Estimates, from a fitted model

compound | ML-estimated energy gap [eV]
cubic In3AsSe0.2Te2.8 (I4132): 0.79
GaSbTe0.003: 0.70
Ta0.8TlV0.2S3: 0.9
Li3GaP2: 2.2
DyVS3.84Se0.16: 1.4
SrGa2Se3.8O0.2: 2.9
Fe0.98Mn0.02Cu2GeSe4: 1.4
BaGeP2: 1.5